Surrogate-model predictions

We ran ML-predicted r2SCAN on the 0 state of the Ru interstitial in BN [F-43m] (zinc-blende) and found that its migration enthalpy is 1.96 eV.
We ran estimated r2SCAN on N atom at an interstitial site carrying total charge 0 in CdTe [F-43m] (zinc-blende) and found that its activation energy for migration is 0.77 eV.
When Fe migration by the vacancy mechanism in GaAs [F-43m] (zinc-blende, on Ga's site, paired with a vacancy of Ga, charge -3) is calculated with ML-estimated HSE06, the hopping barrier for long-range diffusion is 2.05 eV.
When the Ga interstitial with charge +3 in cuprite Cu2O is calculated with ML-estimated HSE06, the hopping barrier for long-range diffusion is 0.58 eV.
When migration of interstitial S in HfO2 [P21/c] (monoclinic, charge 0) is calculated with estimated HSE06, the rate-limiting migration barrier is 1.68 eV.
When F_Ti bound to a nearest-neighbour Ti vacancy in TiSi2 (C54) is calculated with ML-r2SCAN, the migration barrier is 3.36 eV.
When C_N with a neighbouring V_N with charge -2 in Si2N2O (orthorhombic) is calculated with surrogate r2SCAN, the migration energy is 4.46 eV.
We ran ML-predicted r2SCAN on W_i(0) in hafnon, HfSiO4 and found that its migration barrier is 1.07 eV.